Estimates from a network trained on simulations for possibly hypothetical materials (not calculations)

formula & symmetry & case & functional & result \\
\hline
LaMg$_5$Rh & P1 & - & ML-r2SCAN meta-GGA & reflectance at a wavelength of 633 nm 65.3 % \\
In$_2$GeMoO$_6$ & R3 & at 300 K & ML-r2SCAN+U & off-diagonal contribution to lattice thermal conductivity in percent 4.8 \\
La$_2$Ag$_3$Ni$_4$Ga & P-4m2 & - & ML-r2SCAN meta-GGA & V/N 18.3 Å^3/atom \\
ScNiSb (110) on top of cubic GeTe (110) & - & - & ML-r2SCAN+rVV10 with HSE06 band edges & barrier height for electrons going from GeTe to ScNiSb -0.06 eV \\